Predictions of a model fitted to DFT for materials that may not exist (not simulated directly).

## Fr2BaCl4 in I4/mmm
ML-r2SCAN+rVV10 results
hole mass: 3.7 m_e

## C4H7O4N7 in P-1
ML-r2SCAN+rVV10 results
hole mass: 8.8 m_e